ML estimates for possibly hypothetical materials (not simulated directly).

ML-r2SCAN+rVV10 predicts that amorphous Ge0.39Te0.29Se0.32 (remark: a learned potential made the glass) has a mass density ρ_m of 4.9 g/cm3.
ML-r2SCAN+rVV10 gives amorphous Si20Se80 (remark: a learned potential made the glass) a mass density ρ_m of 3.7 g/cm3.
ML-r2SCAN+rVV10 predicts that amorphous Sb0.43S0.57 (remark: a learned potential made the glass) has a mass density ρ_m of 4.2 g/cm3.
ML-r2SCAN+rVV10 predicts that amorphous B97Y3 oxynitride with 50% N (remark: a learned potential made the glass) has a mass density ρ_m of 2.2 g/cm3.
ML-r2SCAN+rVV10 predicts that amorphous Sn55In41Al4 oxide (remark: a learned potential made the glass) has a mass density ρ_m of 6.6 g/cm3.
ML-r2SCAN+rVV10 gives amorphous silicon calcium oxynitride (Ca/(Si+Ca) = 0.4, N/(N+O) = 0.28) (remark: a learned potential made the glass) a mass density ρ_m of 2.8 g/cm3.
ML-r2SCAN+rVV10 gives amorphous Zn0.44Sn0.33In0.23Ox (remark: a learned potential made the glass) a mass density ρ_m of 6.4 g/cm3.
ML-r2SCAN+rVV10 gives amorphous Si0.38Ga0.25Sn0.22Nb0.15O1.95 (remark: a learned potential made the glass) a mass density ρ_m of 4.1 g/cm3.
ML-r2SCAN+rVV10 gives 89.5SiO2–5.3Al2O3–5.3TiO2 glass (mol%) (remark: a learned potential made the glass) a mass density ρ_m of 2.3 g/cm3.
ML-r2SCAN+rVV10 gives amorphous Ba41Zn23Pb23Ca13 oxide (remark: a learned potential made the glass) a mass density ρ_m of 6.1 g/cm3.
ML-r2SCAN+rVV10 predicts that amorphous Sn0.16Te0.74S0.1 (remark: a learned potential made the glass) has a mass density ρ_m of 5.7 g/cm3.
ML-r2SCAN+rVV10 predicts that amorphous Li35Zr25Nb21Ta19 oxide (remark: a learned potential made the glass) has a mass density ρ_m of 5.3 g/cm3.
ML-r2SCAN+rVV10 predicts that amorphous Fe0.2Sb0.47Te0.22S0.11 (remark: a learned potential made the glass) has a mass density ρ_m of 5.8 g/cm3.
ML-r2SCAN+rVV10 gives amorphous Sn46Zn38W16 oxide (remark: a learned potential made the glass) a mass density ρ_m of 6.4 g/cm3.
ML-r2SCAN+rVV10 predicts that amorphous Ge0.28Te0.07Se0.65 (remark: a learned potential made the glass) has a mass density ρ_m of 4.2 g/cm3.
ML-r2SCAN+rVV10 gives amorphous Ta0.84Bi0.16O2.34 (remark: a learned potential made the glass) a mass density ρ_m of 7.8 g/cm3.
ML-DFT (r2SCAN) gives amorphous Co56B37P7 (remark: a learned potential made the glass) a mass density ρ_m of 7.4 g/cm3.
ML-r2SCAN+rVV10 predicts that amorphous Ge44As25Se15S16 (remark: a learned potential made the glass) has a mass density ρ_m of 4.5 g/cm3.
ML-r2SCAN+rVV10 predicts that amorphous La0.12Sb0.18Te0.7 (remark: a learned potential made the glass) has a mass density ρ_m of 5.8 g/cm3.
ML-DFT (r2SCAN) predicts that amorphous Ga0.58Si0.1P0.32 (remark: a learned potential made the glass) has a mass density ρ_m of 4.7 g/cm3.
ML-r2SCAN+rVV10 predicts that amorphous Si0.41Ge0.35Al0.24O1.88 (remark: a learned potential made the glass) has a mass density ρ_m of 2.9 g/cm3.
ML-r2SCAN+rVV10 gives amorphous Te78Si22 oxynitride with 32% N (remark: a learned potential made the glass) a mass density ρ_m of 5.0 g/cm3.
ML-r2SCAN+rVV10 predicts that amorphous Zr0.48Hf0.36La0.16O1.92 (remark: a learned potential made the glass) has a mass density ρ_m of 7.0 g/cm3.
ML-r2SCAN+rVV10 predicts that amorphous silicon gallium calcium oxynitride (Ga/(Si+Ga+Ca) = 0.38, Ca/(Si+Ga+Ca) = 0.04, N/(N+O) = 0.17) (remark: a learned potential made the glass) has a mass density ρ_m of 3.3 g/cm3.
ML-r2SCAN+rVV10 gives amorphous Hf0.6Ge0.4O2 (remark: a learned potential made the glass) a mass density ρ_m of 7.3 g/cm3.
ML-r2SCAN+rVV10 gives amorphous Zn68In19Ga13 oxide (remark: a learned potential made the glass) a mass density ρ_m of 5.8 g/cm3.
ML-r2SCAN+rVV10 predicts that amorphous As21S10Ge8Se61 (remark: a learned potential made the glass) has a mass density ρ_m of 4.1 g/cm3.
ML-r2SCAN+rVV10 gives amorphous Ga0.36Ge0.3Se0.34 (remark: a learned potential made the glass) a mass density ρ_m of 5.0 g/cm3.
ML-r2SCAN+rVV10 gives amorphous Hf66Sn22Ga7Mg5 oxide (remark: a learned potential made the glass) a mass density ρ_m of 8.3 g/cm3.
ML-DFT (r2SCAN) gives amorphous B64Zr30N6 (remark: a learned potential made the glass) a mass density ρ_m of 5.7 g/cm3.
ML-r2SCAN+rVV10 predicts that amorphous Co0.31Te0.29S0.4 (remark: a learned potential made the glass) has a mass density ρ_m of 5.1 g/cm3.
ML-r2SCAN+rVV10 gives amorphous Ge22Se54Te24 (remark: a learned potential made the glass) a mass density ρ_m of 4.6 g/cm3.